{"compound": "La3Ag3Ga8", "space_group": "Immm", "method": "ML-r²SCAN", "plasma energy [eV]": 2.69}